| crystal | functional | remark | Schottky barrier Φn [eV] |
|---|---|---|---|
| Nb3Pt on AlN(0001) | ML-r2SCAN with HSE06 band edges | this method failed a lab check | 2.7 |
| Zr3Cu4Si2 contact to O-terminated diamond(001) | ML-r2SCAN with HSE06 band edges | this method failed a lab check | 3.2 |
| RuGa contact to GaN(10-10) | ML-r2SCAN with HSE06 band edges | this method failed a lab check | 1.3 |
| CaAg on diamond(110) | ML-r2SCAN with HSE06 band edges | this method failed a lab check | 4.0 |
| YIn contact to ZnTe(001) | ML-r2SCAN with HSE06 band edges | this method failed a lab check | 0.7 |
| Ru2Si contact to β-Ga2O3(001) | ML-r2SCAN with HSE06 band edges | this method failed a lab check | 0.6 |
| ScPt contact to O-terminated diamond(001) | ML-r2SCAN with HSE06 band edges | this method failed a lab check | 3.8 |
| Ti2Pd contact to ZnO(10-10) | ML-r2SCAN with HSE06 band edges | this method failed a lab check | -0.3 |
| Nb2AlC contact to AlGaN2(0001) | ML-r2SCAN with HSE06 band edges | this method failed a lab check | 1.6 |
| Na contact to GaN(000-1) | ML-r2SCAN with HSE06 band edges | this method failed a lab check | 2.3 |
| ScAg4 contact to AlGaN2(10-10) | ML-r2SCAN with HSE06 band edges | this method failed a lab check | 1.5 |
| α-FeSi2 contact to 6H-SiC(0001) | ML-r2SCAN with HSE06 band edges | this method failed a lab check | 0.9 |
| Pd3Sn contact to AlGaN2(0001) | ML-r2SCAN with HSE06 band edges | this method failed a lab check | 1.9 |
| MoB contact to Cd2SeTe(110) | ML-r2SCAN with HSE06 band edges | this method failed a lab check | -0.3 |
| Ho contact to AlGaN2(000-1) | ML-r2SCAN with HSE06 band edges | this method failed a lab check; 4f levels left out | 1.5 |
| Y2In on Ga2AsP(110) | ML-r2SCAN with HSE06 band edges | this method failed a lab check | 0.9 |
| ScAu contact to c-BN(001) | ML-r2SCAN with HSE06 band edges | this method failed a lab check | 3.2 |
| ScZn contact to InP(001) | ML-r2SCAN with HSE06 band edges | this method failed a lab check | 0.2 |
| YCu5 contact to 3C-SiC(001) | ML-r2SCAN with HSE06 band edges | this method failed a lab check | 0.5 |
| Na contact to diamond(110) | ML-r2SCAN with HSE06 band edges | this method failed a lab check | 3.7 |
| Pd3B contact to InGaAs2(001) | ML-r2SCAN with HSE06 band edges | this method failed a lab check | 0.1 |
| RuGa contact to 6H-SiC(0001) | ML-r2SCAN with HSE06 band edges | this method failed a lab check | 1.2 |
| NiSi contact to 6H-SiC(0001) | ML-r2SCAN with HSE06 band edges | this method failed a lab check | 1.2 |
| VP4 contact to α-Ga2O3(0001) | ML-r2SCAN with HSE06 band edges | this method failed a lab check | 1.4 |